Learned estimates of DFT results for possibly hypothetical materials (not calculations):

[ML-r²SCAN] monoclinic Ti4Mo2Ga3C3 (space group #15): plasma frequency = 2.70 eV
[ML-r²SCAN] orthorhombic NiSc2 (space group #63): plasma frequency = 2.88 eV